Approximate values: calculated results with some random noise added.

If you need the conduction band discontinuity ΔEc (positive if higher in Sr3As4) for an orthorhombic Sr3As4(110)/cubic CrN(100) heterostructure, approximate r2SCAN+rVV10 with HSE06 band edges gives 0.32 eV.
With the approximate HSE06 functional, the binding energy (N(O)^{-1} + V(O)^{+2} ⇌ (N(O)–V(O))^{+1}, energy cost of separating the pair) for the (V(O) + N(O)) complex in θ-Al2O3 works out to 0.96 eV.
If approximate HSE06 is used for the (H(i) + V(Ga)) complex in gallium phosphide GaP (remark: v_Ga can rearrange into a lower defect), the resulting binding energy (neutral pair from neutral constituents, energy cost of separating the pair) is 3.31 eV.
For the (N(Ge) + Ga(Ge)) complex in Ge, the approximate r²SCAN E(d = 4.71 Å) − E(nearest pair) for q = 0 (lowest found) is about 0.6 eV.
The approximate r2SCAN+rVV10 with HSE06 band edges result for the valence band discontinuity ΔEv (positive if higher in Pr2O2S) of P-3m1 Pr2O2S(01-11) on R-3m MgCN2(01-12) (remark: 4f levels left out) is 0.6 eV.
The valence band discontinuity ΔEv (positive if higher in In0.5Al0.5P) that approximate HSE06 assigns to the interface of In0.5Al0.5P grown on (001) In0.5Ga0.5P is 0.00 eV.
Approximate HSE06 puts the binding energy (neutral pair from neutral constituents, energy cost of separating the pair) for a vacancy of Se next to a vacancy of W in 2H-WSe2 (P63/mmc) at about 2.37 eV.
With approximate r²SCAN, the ideal work of separation with unrelaxed surfaces for crystalline Ti3YN4 on amorphous HfO2 with 2 O/nm² between them (remark: a learned potential made the glass) is 3.27 J m-2.
